All values below are estimates from a machine-learned model of what the named method would give, not calculations or measurements. Some random noise has been added.

Density functional theory with ML-predicted r²SCAN puts the dopant segregation energy (best interface site relative to the semiconductor interior, negative if the interface is preferred) for a single Nb interstitial at the boundary between Si (110) and a film of Ir (fcc) (remark: an idealized interface) at -2.0 eV.
For Au_Si–Zr_i in hafnon (hafnium(IV) silicate), the binding energy (positive means attraction) for neutral defects at the ML-predicted HSE06 level of theory is 9.3 eV.
The value we adopt for the ML-predicted HSE06 binding energy (positive if they attract) (between neutral defects) of Cu at an interstitial site paired with Al at an interstitial site in C (Fd-3m) is 4.0 eV.
ML-predicted r²SCAN puts the segregation energy (negative when the best interface site is more stable than a site inside the semiconductor) for a single C interstitial sitting between the Tl (hcp) film and the Si (100) surface (remark: an idealized interface) at about -2.2 eV.
The relaxed separation work that ML-predicted r²SCAN assigns to Cd (0001)/RhSi (001) with H at 0.93 monolayer coverage between film and substrate (remark: not checked against measurements) is 0.3 J/m2.
If you need the binding energy (positive if they attract) (between neutral defects) for a complex of silver at an interstitial site and substitutional manganese on the germanium site in zinc-blende Si0.5Ge0.5 (F-43m, long-range-ordered alloy), ML-predicted HSE06 gives about 1.85 eV.
For the tungsten-iron pair (W$_\text{i}$–Fe$_\text{Be}$) in wurtzite BeO (#186), the ML-predicted HSE06 binding energy (positive if they attract) (between neutral defects) is 3.11 eV.
Within ML-predicted r2SCAN+rVV10, the work of separation (relaxed, with the impurity staying on whichever surface gives the lower energy) for Sn (100) on Li$_{2}$O (111) with 1.00 ML of O trapped beneath the film (remark: this method failed a lab check: a work of adhesion's change between two substrates) comes to 0.68 J/m2.
With exchange and correlation described by ML-predicted HSE06, the neutral binding energy (referenced to the two isolated neutral defects, positive if pairing is favoured) for the nearest-neighbour configuration of Ca on the Te sublattice and an added Ti atom on top of the layer in ML MoTe$_{2}$ is about 0.9 eV.
The ML-predicted HSE06 prediction for the pair binding energy (neutral defects, positive means attraction) of a palladium–titanium defect pair (Pd_i–Ti_i) in 4H-SiC is 2.4 eV.
The ML-predicted HSE06 functional places the association energy (> 0 is attractive) for neutral defects for Se(Ge)-Alᵢ in Ge at about 2.17 eV.
The table lists the ML-predicted HSE06 stepwise interstitial binding energy for a single O interstitial added to a vacancy whose nearest neighbours include two B in diamond-cubic Ge (Fd-3m, #227) (remark: all defects neutral) as 3.5 eV.
In ML-predicted HSE06, the binding energy of the complex (> 0 is attractive) for neutral defects associated with Fe at an interstitial site next to Al on the Ge site in rutile GeO2 (P4_2/mnm) is 3.95 eV.
Question: For the RuAl (110)/YF$_{3}$ (111) boundary decorated with a sheet density of 1.2e15 H atoms per cm² (remark: this method failed a lab check: a work of adhesion's change between two substrates), what is the relaxed interfacial work of separation in ML-predicted r2SCAN+rVV10? Answer: 0.55 J/m2.
For the Bi (0001)/TiSi (210) boundary decorated with 8.9 S atoms per square nanometre (remark: this method has passed no lab check, and failed one on pairs that react), the film-substrate work of separation (including relaxation, with the impurity remaining on the surface where it is more stable) expected from ML-predicted r2SCAN+rVV10 is 0.4 J/m2.
This section concerns Bi (0001)/B-terminated HfB$_{2}$ (0001) with 1.1e15 atoms/cm² of Mn between film and substrate (remark: this method has passed no lab check, and failed one on pairs that react), whose relaxed work of separation (impurity left on the energetically preferred surface) in ML-predicted r2SCAN+rVV10 is about 2.2 J/m2.
For the W (110)-on-tungsten carbide-type TaN (10$\bar{1}$0) interface carrying 9.5 O atoms per square nanometre (remark: this method has passed no lab check, and failed one on pairs that react), the work of adhesion (energy per area to part the interface into relaxed surfaces, leaving the impurity where the energy is lower) expected from ML-predicted r2SCAN+rVV10 is about 0.7 J/m2.
Property: relaxed work of adhesion; system: Ag (111) on Ni$_{2}$B (112) with Cl at a dose of 1.2e15 cm^-2 trapped beneath the film (remark: not checked against measurements); ML-predicted r²SCAN value: 1.38 J/m2.
